Rough figures, taken from calculations and perturbed at random

The carbon-silicon pair (CO–SiAl) in alpha-Al2O3 (space group R-3c) was studied in approximate HSE06, where its binding energy (positive if they attract) (C_O(+2) + Si_Al(+1) → C_O–Si_Al(+3)) equals -0.24 eV.
The carbon-sulfur pair (CN–SN) in wurtzite GaN (space group P6_3mc) was studied in approximate HSE06, where its binding energy (positive if they attract) (C_N(-1) + S_N(+1) → C_N–S_N(0)) equals 0.6 eV.
Within approximate HSE06, the gallium-nitrogen pair (GaSi–NO) in α-quartz SiO2 (space group P3_221) is found to have a binding energy (positive if they attract) (Ga_Si(0) + N_O(0) → Ga_Si–N_O(0)) of 1.67 eV.
The selenium-nitrogen pair (Se_Si–N_i) in diamond cubic Si was studied in approximate HSE06, where its binding energy (positive if they attract) (Fermi level at the valence band's top) equals 0.18 eV.
Within approximate HSE06, the lithium-hydrogen pair (Li_Ga–H_i) in monoclinic Ga2O3 (remark: the host may rearrange around Li_Ga–H_i(+2)) is found to have a binding energy (positive if they attract) (Fermi level at the host's own trapped hole's level) of 0.32 eV.
The strontium-strontium pair (SrHf–SrHf) in polar orthorhombic HfO2 (space group Pca2_1) was studied in approximate HSE06, where its binding energy (positive if they attract) (Sr_Hf(-2) + Sr_Hf(-2) → Sr_Hf–Sr_Hf(-4)) equals -0.48 eV.
The nitrogen-nitrogen pair (N_i–N_i) in 4H-SiC (space group P6_3mc) was studied in approximate HSE06 (remark: the host may rearrange around N_i–N_i(+2); N_i can rearrange into a lower defect), where its binding energy (positive if they attract) (Fermi level at the valence band's top) equals 3.47 eV.
The lanthanum-yttrium pair (LaZr–YHf) in HfZrO4 (hafnium zirconium oxide) (space group Pc) (ordered alloy) was studied in approximate HSE06 (remark: the host may rearrange around La_Zr–Y_Hf(+2); the host may rearrange around La_Zr(+1); the host may rearrange around Y_Hf(+1)), where its binding energy (positive if they attract) (La_Zr(+1) + Y_Hf(+1) → La_Zr–Y_Hf(+2)) equals 1.52 eV.